Surrogate-model predictions

When a film of Mg (10-11) on Xe (110) is calculated with ML-predicted r2SCAN+rVV10 (remark: this method failed a lab check: work of separation), the work of separation is 0.14 J/m². We ran ML-predicted r2SCAN+rVV10 on a film of Ni2In3 (01-11) on ScPtSb (110) (remark: this method failed a lab check: work of separation) and found that its work of separation is 1.78 J/m².